{"compound": "NbFeNiAs", "space_group": "P42/mmc", "method": "ML-r2SCAN+rVV10", "λ at the reflectance dip [nm]": 529}
{"compound": "MoSe2In", "space_group": "P21/m, #11", "method": "ML-r2SCAN+rVV10", "λ at the reflectance dip [nm]": 608}
{"compound": "Sr2Pd2Sc", "space_group": "Immm", "method": "ML-DFT-r2SCAN", "λ at the reflectance dip [nm]": 421}
{"compound": "Sc6In9Si2Ag18Ir2", "space_group": "P-4m2, #115", "method": "ML-DFT-r2SCAN", "λ at the reflectance dip [nm]": 454}
{"compound": "Pu2Ni4AlP3", "space_group": "P-4m2, #115", "method": "ML-DFT-r2SCAN", "λ at the reflectance dip [nm]": 528}
{"compound": "Cd2RuIr", "space_group": "Imm2, #44", "method": "ML-DFT-r2SCAN", "λ at the reflectance dip [nm]": 513}
{"compound": "Zr3Sn2C2", "space_group": "P-3m1, #164", "method": "ML-DFT-r2SCAN", "λ at the reflectance dip [nm]": 489}
{"compound": "YSc2Ga4", "space_group": "I4/mmm, #139", "method": "ML-DFT-r2SCAN", "λ at the reflectance dip [nm]": 535}
{"compound": "CaSn2P2", "space_group": "R-3m, #166", "method": "ML-DFT-r2SCAN", "λ at the reflectance dip [nm]": 589}
{"compound": "CaCuHfN", "space_group": "Amm2", "method": "ML-DFT-r2SCAN", "λ at the reflectance dip [nm]": 495}
{"compound": "Y2Th10ZrZn2Sn", "space_group": "P4/mmm, #123", "method": "ML-DFT-r2SCAN", "λ at the reflectance dip [nm]": 568}
{"compound": "Nb5Mo", "space_group": "P-1", "method": "ML-DFT-r2SCAN", "λ at the reflectance dip [nm]": 490}
{"compound": "La2Ni4CuN3", "space_group": "P-4m2", "method": "ML-DFT-r2SCAN", "λ at the reflectance dip [nm]": 508}
{"compound": "Ta4Zn4Ni21Pt3", "space_group": "Cm", "method": "ML-DFT-r2SCAN", "λ at the reflectance dip [nm]": 514}
{"compound": "Ba3Ge2Sb2Pt2", "space_group": "C2", "method": "ML-DFT-r2SCAN", "λ at the reflectance dip [nm]": 500}
{"compound": "Rh3PtB", "space_group": "C2/m, #12", "method": "ML-DFT-r2SCAN", "λ at the reflectance dip [nm]": 411}
{"compound": "ScZr2O6", "space_group": "P21/c, #14", "method": "ML-DFT-r2SCAN", "λ at the reflectance dip [nm]": 595}
{"compound": "Zn3InGa2Cu8Pt", "space_group": "Pm, #6", "method": "ML-DFT-r2SCAN", "λ at the reflectance dip [nm]": 492}
{"compound": "Ca7Al3N2", "space_group": "Cmmm, #65", "method": "ML-DFT-r2SCAN", "λ at the reflectance dip [nm]": 587}
{"compound": "Sc4Rh2Pt3", "space_group": "P-3m1, #164", "method": "ML-DFT-r2SCAN", "λ at the reflectance dip [nm]": 414}
{"compound": "SrYSi2", "space_group": "R-3m", "method": "ML-r2SCAN+rVV10", "λ at the reflectance dip [nm]": 497}
{"compound": "Hf3Ga2As", "space_group": "P-3m1, #164", "method": "ML-DFT-r2SCAN", "λ at the reflectance dip [nm]": 513}
{"compound": "SrCaInAg4Ge3", "space_group": "R-3m, #166", "method": "ML-DFT-r2SCAN", "λ at the reflectance dip [nm]": 491}
{"compound": "ScCCuZn", "space_group": "Pm, #6", "method": "ML-DFT-r2SCAN", "λ at the reflectance dip [nm]": 565}